# Neural-network predictions (not first-principles results)

YPaGe2O8 [I-4m2] was studied in ML-r²SCAN with spin–orbit coupling, where its conduction spin splitting equals 37.1 meV.

Ga2S3 [R-3c] was studied in ML-r²SCAN with spin–orbit coupling, where its conduction spin splitting equals 0.0 meV.